Predictions of a model fitted to DFT for materials that may not exist (not calculations):

Cd2GeO4 (#148)
functional: ML-r2SCAN
effective electron mass in the c direction: 0.27 m_e

Mn2IClF2 (P4mm)
functional: ML-r2SCAN+rVV10
effective electron mass in the c direction: 4 m_e

La3YBr2Cl2O4 (P212121)
functional: ML-r2SCAN
effective electron mass in the c direction: 7 m_e

VTiMg30O32 (#123)
functional: ML-r2SCAN+U
effective electron mass in the c direction: 0.4 m_e

Sn2ZnF6 (#136)
functional: ML-r2SCAN+U
effective electron mass in the c direction: 0.9 m_e

Rb8P2Te (#71)
functional: ML-r2SCAN+rVV10
effective electron mass in the c direction: 0.25 m_e

NaYBe3ZnOF10 (C2/c)
functional: ML-r2SCAN
effective electron mass in the c direction: 0.6 m_e

ScHS (#105)
functional: ML-r2SCAN+rVV10
effective electron mass in the c direction: 0.8 m_e